Machine-learning estimates

With ML-r²SCAN+rVV10 with HSE06 band edges, we obtain for the cubic NaBr(100)/tetragonal LaOF(101) interface a VBM of the film relative to the substrate of -0.03 eV.
Calculations on a (101̄1)-oriented Pd₃S₂Si₄ surface (P6/mmm, no. 191) with ML-r²SCAN yield a surface formation energy of 0.58 J m-2.
With ML-r²SCAN, we obtain for BaCoRhBi₂ (I4̄m2, no. 119) a modulus of elasticity in shear of 21.1 GPa.
With ML-r²SCAN, we obtain for CsZn₂I₅ (P31m, no. 157) an incompressibility of 9.7 GPa.
With ML-r²SCAN, we obtain for the largely disordered AuZr–a-HfO₂ interface, interfacial oxygen 7 nm⁻² (remark: a learned potential made the glass; this method failed a lab check) a WF_eff of 3.89 eV.
Calculations on ZnSiAs2 (I212121) with ML-r²SCAN+rVV10 yield a mean linear CTE at 300 K of 6.2 10⁻⁶/K.
With ML-r²SCAN, we obtain for LaReN2 (I-42d) a plasma energy ħω_p of 1.62 eV.
Calculations on a neutral S vacancy in CsAgPbAs2S5 (P-1) (S-rich) with ML-r²SCAN yield a formation energy of 1.21 eV.
With ML-r²SCAN+rVV10, we obtain for a-LaPbHfOx (La:Pb:Hf = 47:40:13) (remark: a learned potential made the glass) an energy of formation ΔEf of -2.84 eV atom⁻¹.
With ML-r²SCAN+rVV10, we obtain for Cu(001) in contact with TaB(101) (CrB type) (remark: this method failed a lab check) a reversible work per unit area to separate the interface into two free surfaces of 3.68 J m-2.
Calculations on the (10-11) surface of Mn2Sn4HI12Br (P-31m) with ML-r²SCAN+rVV10 yield an E_vac − E_VBM of 5.93 eV.
With ML-r²SCAN on a learned potential's paths, we obtain for V_O migration in Sr₃NbAs₃O (Pnma, no. 62) (ion charge: -2, path: the easiest) a migration energy barrier of 1.65 eV.
Calculations on the GaAs(001)–Pd₃Sn interface with ML-r²SCAN yield a γ_int of 0.64 J m-2.
Calculations on Fe5O6F4 (P2/m) with ML-HSE yield an E_f of -1.89 eV atom⁻¹.
With ML-r²SCAN on a learned potential's paths, we obtain for Al migration by the interstitial mechanism in FeAl3N4 (Cm) (charge: 3, path: the easiest) a migration energy barrier of 1.10 eV.
Calculations on the (010) surface of LaCeScPN5 (Fmmm) with ML-r²SCAN yield a surface formation energy of 1.50 J m-2.